Task: estimate the ML-r2SCAN result for La4MgAg5 [P4/mmm] (remark: probably metallic, and in good metals electrons carry most of the heat).
Answer: κ_min 0.39 W m⁻¹ K⁻¹

Q: What does ML-r2SCAN give for the La-Ni-Pd-Sn compound LaNiPdSn2 [P2_1/m]?
A: The λ at the reflectance dip is 434 nm.

Task: estimate the ML-r2SCAN result for the In-Ir-Y compound In4IrY [R3m].
Answer: stiffness coefficient c11 118 GPa

Task: estimate the ML-r2SCAN result for the gadolinium copper germanide GdCuGe [P6_3/mmc].
Answer: product of electrical resistivity ρ and carrier mean free path λ 36 ×10⁻¹⁶ Ω m²

Task: estimate the ML-r2SCAN result for Y8Ge3PS4 [R-3m].
Answer: abs. cross section per particle volume (small sphere in water, 400–700 nm) 15 μm²/μm³

Q: What does ML-r2SCAN+rVV10 and r2SCAN give for the rubidium dysprosium zinc oxide RbDyZnO3 [P2_1]?
A: The infrared intensity sum is 3232 km/mol.

Task: estimate the ML-r2SCAN result for the V-Ta-Fe compound V2TaFe [P4/mmm].
Answer: cohesion energy 5.6 eV/atom

Q: What does ML-HSE06 give for the lithium strontium chromium fluoride LiSrCrF6 [P2_1/c]?
A: The reflectivity below the band gap is 0.037.